Within ML-r²SCAN with HSE06 band edges, Si(001) with a LaB6 overlayer, with interfacial Cl (remark: this method failed a lab check) is found to have an n-type Schottky barrier height of 0.46 eV. Within ML-r2SCAN, Bi4O9Sn2Ta3 (#139) is found to have an incompressibility of 86 GPa.